Estimated by a model fitted to DFT

α-quartz SiO2, substitutional beryllium on the silicon sublattice paired with substitutional nitrogen on the oxygen sublattice / ML-estimated HSE06 / binding energy for all-neutral constituents: 2.83 eV
β-Ga2O3, arsenic substituting for oxygen next to magnesium replacing a gallium atom / surrogate HSE06 / binding energy (positive if they attract) (Fermi level at the conduction band's bottom): -0.76 eV
ferroelectric orthorhombic HfO2, nearest-neighbor pair of a hafnium vacancy and indium substituting for hafnium / ML-estimated HSE06 (remark: shallow levels aren't counted) / E(-1/-2) − E_VBM: 1.87 eV
silicon, Mg-on-Si substitution and the C_Si substitutional defect side by side / ML-estimated HSE06 (remark: shallow levels aren't counted) / E(-1/-2) − E_VBM: 0.72 eV
Hf0.5Zr0.5O2 in hafnia's polar orthorhombic form, with Hf and Zr in alternate (001) planes, Sb occupying one Zr site immediately neighbouring the Li-on-Hf substitution / ML-estimated HSE06 (remark: shallow levels aren't counted) / transition level above valence band (0/-2): 1.45 eV
fluorite CaF2, Lu on Ca's site next to a vacancy of Ca / ML-predicted HSE06 / binding energy of the pair in charge state +1: 0.28 eV
monoclinic ZrO2, Fe_Zr-La_Zr complex / estimated HSE06 (remark: shallow levels aren't counted) / charge transition level (+1/0) below the conduction band minimum: 4.51 eV
bulk 2H-MoS2, single Ga atom replacing Mo as a nearest neighbour of one Mn atom in an interstitial position / estimated HSE06 / neutral complex dissociation energy: 3.68 eV
wurtzite GaN, Ge on the Ga sublattice paired with Hf on the Ga sublattice at nearest-neighbour distance / ML-estimated HSE06 / association energy for Ge_Ga(+1) + Hf_Ga(+1) + 2 e⁻ → Ge_Ga–Hf_Ga(0): -0.43 eV
alpha-Al2O3 (R-3c), first-neighbour pair formed by a single F interstitial and one C atom in place of a host O atom / estimated HSE06 (remark: shallow levels aren't counted) / E(+2/+1) − E_VBM: 2.55 eV
diamond-cubic Ge, complex of Zn in place of one Ge atom and a V_Ge vacancy / ML-HSE06 / binding energy (attraction positive) for Zn_Ge(-2) + v_Ge(0) + h⁺ → Zn_Ge–v_Ge(-1): 1.28 eV
rutile SnO2 (P42/mnm), N on O's site next to interstitial F / ML-predicted HSE06 (remark: shallow levels aren't counted) / E_C − ε(+2/+1): 1.73 eV
4H-SiC, one Ge atom in place of a host Si atom paired with Co at an interstitial site at nearest-neighbour distance / ML-predicted HSE06 / pair binding energy at total charge 0: 0.04 eV
zinc-blende InP, Ga_P-Sr_In pair / ML-HSE06 (remark: shallow levels aren't counted) / energy of the +1/0 transition above the valence band top: 0.41 eV
fluorite CeO2, C on Ce's site next to Cl on O's site / ML-estimated HSE06 (remark: shallow levels aren't counted) / thermodynamic +3/+1 level above the valence band: 0.78 eV
BN (F-43m), Ga on the B sublattice adjacent to substitutional Sc on the B site / surrogate HSE06 / complex binding energy for total charge 0: -0.24 eV